Approximate values from a learned model for real and hypothetical materials

ML-r2SCANh run on Mn(OH)2 (P-3m1) finished: static permittivity = 8.7
ML-r2SCAN+rVV10 run on In4SbP3 (P-43m) finished: static permittivity = 14.1
ML-r2SCAN and r2SCAN+rVV10 run on LaTaBi4Te3S7 (P-1) finished: static permittivity = 73
ML-r2SCAN+rVV10 and HSE06 run on CsMnZrF7 (Cmcm) finished: static permittivity = 9.0
ML-DFT (r2SCAN) run on Si4As3PO2 (Cmc21) finished: static permittivity = 7.7
ML-r2SCAN and HSE06 run on SrAgF6 (P-1) finished: static permittivity = 10.7
ML-DFT (r2SCAN) run on YAuF6 (C2/m) finished: static permittivity = 5.93
ML-DFT (r2SCAN) run on Lu2Mn3O7 (Pnnm) finished: static permittivity = 18.2
ML-DFT (r2SCAN) run on Ca2P2O7 (C2/m) finished: static permittivity = 7.1
ML-PBE0 run on Rb18AlCu3Mo6O33 (P-1) finished: static permittivity = 7.8
ML-r2SCAN and r2SCAN+rVV10 run on Zn(C2H5N5)(CO3) (P21) finished: static permittivity = 4.34
ML-DFT (r2SCAN) run on PrGd7Ga8O24 (Cm) finished: static permittivity = 23.7